Rough figures, taken from calculations and perturbed at random.

At the approximate r²SCAN+rVV10 level, the reversible work per unit area to separate the interface into two free surfaces for a film of NiAl (110) on MnP-structured PtSi (011) (remark: this method failed its lab check) is 2.3 J m-2.
For Ba0.5Ca0.5SnO3/AgNbO3 on Ba0.5Ca0.5SnO3(001), the valence band offset Ev(Ba0.5Ca0.5SnO3) − Ev(AgNbO3) expected from approximate dielectric-dependent hybrid with spin–orbit coupling is -1.3 eV.
Approximate r2SCAN unrelaxed interfacial separation energy per unit area for crystalline ScTaN2 on amorphous HfO2 with 7 O/nm² between them (remark: a learned potential made the glass): 5.0 J m-2.
The entry for the 2D heterostructure WTe2/ZrS2 (remark: unreliable, as it has next to no gap; this method failed a lab check: barrier for holes) records the approximate r²SCAN+rVV10 with HSE06 band edges valence band offset Ev(ZrS2) − Ev(WTe2) as about -1.77 eV.
The entry for Cl on O's site next to N on O's site in alpha-Al2O3 (R-3c) records the approximate HSE06 pair binding energy for (Cl_O-N_O)⁰ formed from Cl_O⁺¹ + N_O⁻¹ (energy released on pairing) as 0.4 eV.
Checked the approximate r²SCAN (Ansatz, on VASP's structure) E_seg (bulk → site) for antimony replacing silicon at site 2 (surrounded by 1 Co and 4 Si) in atomic plane 2 of sample 1 of an amorphous Co0.50Si0.50 contact on silicon and got about -0.84 eV.
If you need the E_seg (bulk → site) for the Al-doped a-Ti0.33(Si,Ge)0.67/Si0.5Ge0.5 contact (sample 4, dopant on Ge site 4 in plane 2, next to 1 Ti, 3 Ge and 1 Si), approximate r²SCAN (VASP, relaxed) gives -0.57 eV.
Turning to F as an interstitial at the interface of Si0.5Ge0.5 on Ge(001) (0.78×10¹⁴ per cm²) (remark: the alloy is an ordered stand-in), the approximate r2SCAN impurity energy at the interface relative to the Ge interior amounts to about -0.18 eV.
The table lists the approximate HSE06 E(solute at interface) − E(solute in bulk InP) for beryllium substituted for gallium or indium at the interface between In0.5Ga0.5As and the InP(001) substrate (impurity sheet density 1.43×10¹⁴ cm⁻²) as about -0.32 eV.
Evaluating the conduction band offset Ec(ZrNCl) − Ec(MoSi2N4) for the 2D heterostructure ZrNCl/MoSi2N4 with approximate r²SCAN+rVV10 with HSE06 band edges gives about -0.86 eV.
[approximate r2SCAN] The charge-state transition level (−2/−1) referenced to the VBM for hafnium-site magnesium next to hafnium-site tantalum in ferroelectric orthorhombic hafnium oxide is about 4.79 eV.
Evaluating the unrelaxed interfacial separation energy per unit area for the crystalline MoVN2/a-Al2O3 interface, interfacial oxygen 4.5 nm⁻² (remark: a learned potential made the glass) with approximate r2SCAN gives 2.4 J m-2.
The table lists the approximate r2SCAN impurity energy at the interface relative to the Si interior for B in place of Ge or Si at the interface of Si0.75Ge0.25 on Si(110) (0.6×10¹⁴ per cm²) (remark: the alloy is an ordered stand-in) as about 0.0 eV.
The table lists the approximate HSE06 pair binding energy for (N_O-V_O)⁺³ formed from N_O⁺¹ + V_O⁺² (energy released on pairing) for oxygen-site nitrogen next to an oxygen monovacancy in θ-alumina (C2/m) as -0.87 eV.
Approximate PBE0 predicts the pair binding energy for (Mg_Al-V_O)⁺¹ formed from Mg_Al⁻¹ + V_O⁺² (energy released on pairing) for aluminum-site magnesium next to an oxygen monovacancy in α-alumina (R-3c) to be 1.1 eV.
As for the 2D heterostructure ZrNI/HfS2, the conduction band offset Ec(ZrNI) − Ec(HfS2) with approximate r²SCAN+rVV10 with HSE06 band edges comes out at about 0.9 eV.
According to approximate HSE06, the E(solute at interface) − E(solute in bulk GaSb) for the InAs/GaSb(001) heterojunction with an interfacial Si_Ga defect (impurity sheet density 1.33×10¹⁴ cm⁻²) equals 0.0 eV.
